Estimates for ideal, clean interfaces

ML-predicted r2SCAN+rVV10 predicts that holmium arsenide (100) with a triiron aluminide (100) overlayer has a work of separation (WoS) of 2.8 J m-2.

ML-predicted r2SCAN+rVV10 gives P-3m1 CaZn2P2(10-11) on R-3m NaInS2(10-14) a work of separation (WoS) of 0.8 J m-2.

ML-predicted r2SCAN+rVV10 gives Pm-3m BaNbO3(110) on P63/mmc CrSb(10-10) a work of separation (WoS) of 1.4 J m-2.

ML-predicted r2SCAN+rVV10 predicts that Sr2Ru3O10(10-1) with a palladium(100) overlayer has a work of separation (WoS) of 2.2 J m-2.